Task: estimate the ML-r²SCAN result for Co12Mn (space group No. 148).
Answer: bulk modulus K 198 GPa

Q: What does ML-r²SCAN give for CeIr2Ge2 (space group No. 139)?
A: The estimated band gap Eg is 0.00 eV.

Q: What does ML-r²SCAN give for Y3Si5/AlAs(001)?
A: The interfacial energy σ is 0.12 J/m2.

Task: estimate the ML-r²SCAN+rVV10 with HSE06 band edges result for the ε-GaSe(0001)/ZnGeN2(010) interface.
Answer: valence band discontinuity ΔEv (positive if higher in GaSe) 1.19 eV

Task: estimate the ML-r²SCAN result for the (310) surface of Y3Si (space group Pm-3n).
Answer: surface energy per unit area 1.05 J/m2

Task: estimate the ML-r²SCAN result for amorphous Ge/Zn-doped In2O3 (10 cation % Ge and 9 cation % Zn) (remark: a learned potential made the glass).
Answer: static dielectric constant 15.3

Q: What does ML-HSE give for Ge32TeSe31 (space group No. 221)?
A: The estimated band gap Eg is 0.08 eV.

Q: What does ML-DD-r²SCANH with spin-orbit coupling give for Ag12GaGe4NbS18 (space group No. 8)?
A: The estimated band gap Eg is 1.94 eV.